Machine-learning estimates, not calculations

| Crystal | Theory | Remark | Result |
|---|---|---|---|
| I4/m Ti5Te4(100) deposited on Fm-3m AcH2(110) | ML-predicted r2SCAN+rVV10 | - | separation work 0.73 J/m^2 |
| R-3c AlF3(10-14) deposited on Pnma Sr3SiO(100) | ML-predicted r2SCAN+rVV10 | - | separation work 0.83 J/m^2 |
| P-6m2 TaN(11-20) on Pmmn Cu3Al(001) | ML-predicted r2SCAN+rVV10 | - | separation work 3.29 J/m^2 |
| P6_3/mmc K3Sb(0001) deposited on R-3m KPrO2(0001) | ML-predicted r2SCAN+rVV10 | - | separation work 0.5 J/m^2 |
| Pm-3m SrMg(100) deposited on R-3m Ba2PCl(10-14) | ML-predicted r2SCAN+rVV10 | this method failed a lab check: work of separation | separation work 0.74 J/m^2 |
| Immm Ti3B4(001) on I41/amd HfSiO4(100) | ML-predicted r2SCAN+rVV10 | this method failed a lab check: work of separation | separation work 1.5 J/m^2 |
| Pm-3n Nb3Sn(100) deposited on R-3c LaCuO3(01-12) | ML-predicted r2SCAN+rVV10 | - | separation work 6.67 J/m^2 |
| Ru(0001)–MoSi2(110) (molybdenum disilicide structure) interface | ML-predicted r2SCAN+rVV10 | this method has passed no lab check, and failed one on pairs that react | ideal work of separation (W_sep) 4.84 J/m^2 |
| Fm-3m PtIn2(111) deposited on Fm-3m CaF2(111) | ML-predicted r2SCAN+rVV10 | this method failed a lab check: work of separation | separation work 0.33 J/m^2 |
| P-6m2 NbN(10-10) on Pm-3m TbMg(100) | ML-predicted r2SCAN+rVV10 | - | separation work 3.2 J/m^2 |
| Fm-3m YH2(110) on Fd-3m LaRu2(110) | ML-predicted r2SCAN+rVV10 | - | separation work 2.57 J/m^2 |
| Fm-3m Cu(110) deposited on Fm-3m Na2Se(110) | ML-predicted r2SCAN+rVV10 | this method failed a lab check: work of separation | separation work 0.92 J/m^2 |